# Properties predicted by machine learning for known or invented materials (not calculations)

Ta2Fe8Si [P4/mmm], (112) surface
functional: ML-DFT-r2SCAN
surface formation energy: 2.55 J/m2

Mg5Ag2Sb4 [Cmm2], (010) surface
functional: ML-DFT-r2SCAN
surface formation energy: 0.46 J/m2

IrC(0001) slab [P-6m2]
functional: ML-DFT-r2SCAN
surface formation energy: 2.50 J/m2

Mg3Pt12Sn(102) slab [P4/mmm]
functional: ML-DFT-r2SCAN
surface formation energy: 1.72 J/m2

SiC [P63mc], (11-20) surface
functional: ML-DFT-r2SCAN
surface formation energy: 2.96 J/m2

Ca2Ga5Si [Cmcm], (010) surface
functional: ML-DFT-r2SCAN
surface formation energy: 0.79 J/m2

S2TcO7(116) slab [I-4m2]
functional: ML-DFT-r2SCAN
surface formation energy: 0.40 J/m2

Co3Ni7Ge5(0001) slab [P6_3mc]
functional: ML-DFT-PBEsol
surface formation energy: 1.69 J/m2